Q: What does ML-DFT-r2SCAN give for the Mo3Sc–amorphous SiO2 interface (remark: a learned potential made the glass)?
A: The unrelaxed work of adhesion is 2.73 J/m².

Q: What does ML-DFT-r2SCAN give for the Be3Tl–amorphous Al2O3 interface, with 7 O/nm² at the interface (remark: a learned potential made the glass)?
A: The unrelaxed work of adhesion is 3.00 J/m².

Task: estimate the ML-DFT-r2SCAN result for the Co3Hf–amorphous SiO2 interface (remark: a learned potential made the glass).
Answer: unrelaxed work of adhesion 1.82 J/m²

Q: What does ML-DFT-r2SCAN give for the largely disordered Au3Pb–amorphous Al2O3 interface, with 7 O/nm² at the interface (remark: a learned potential made the glass)?
A: The unrelaxed work of adhesion is 2.18 J/m².

Task: estimate the ML-DFT-r2SCAN result for crystalline Ti3Mg on amorphous HfO2 (remark: a learned potential made the glass).
Answer: unrelaxed work of adhesion 3.86 J/m²

Q: What does ML-DFT-r2SCAN give for the AuCr–amorphous HfO2 interface, with 4.5 O/nm² at the interface (remark: a learned potential made the glass)?
A: The unrelaxed work of adhesion is 2.83 J/m².

Q: What does ML-DFT-r2SCAN give for the largely disordered BeW–amorphous ZrO2 interface (remark: a learned potential made the glass)?
A: The unrelaxed work of adhesion is 3.45 J/m².

Q: What does ML-DFT-r2SCAN give for the crystalline PtTa–amorphous ZrO2 interface, with 4.5 O/nm² at the interface (remark: a learned potential made the glass)?
A: The unrelaxed work of adhesion is 3.80 J/m².

Q: What does ML-DFT-r2SCAN give for the V3Tc–amorphous HfO2 interface (remark: a learned potential made the glass)?
A: The unrelaxed work of adhesion is 3.23 J/m².

Q: What does ML-DFT-r2SCAN give for Al3In on amorphous SiO2 (remark: a learned potential made the glass)?
A: The unrelaxed work of adhesion is 0.50 J/m².

Task: estimate the ML-DFT-r2SCAN result for the PtZn–amorphous ZrO2 interface, with 7 O/nm² at the interface (remark: a learned potential made the glass).
Answer: unrelaxed work of adhesion 3.42 J/m²

Task: estimate the ML-DFT-r2SCAN result for the crystalline Nb3HfC4–amorphous Al2O3 interface, with 2 O/nm² at the interface (remark: a learned potential made the glass).
Answer: unrelaxed work of adhesion 2.76 J/m²

Task: estimate the ML-DFT-r2SCAN result for the crystalline Cr3Ir–amorphous SiO2 interface (remark: a learned potential made the glass).
Answer: unrelaxed work of adhesion 1.66 J/m²

Q: What does ML-DFT-r2SCAN give for crystalline V3Ru on amorphous ZrO2 (remark: a learned potential made the glass)?
A: The unrelaxed work of adhesion is 3.56 J/m².

Q: What does ML-DFT-r2SCAN give for the HfNi–amorphous HfSiO4 interface, with 7 O/nm² at the interface (remark: a learned potential made the glass)?
A: The unrelaxed work of adhesion is 2.58 J/m².

Q: What does ML-DFT-r2SCAN give for the W3Ta–amorphous SiO2 interface (remark: a learned potential made the glass)?
A: The unrelaxed work of adhesion is 2.15 J/m².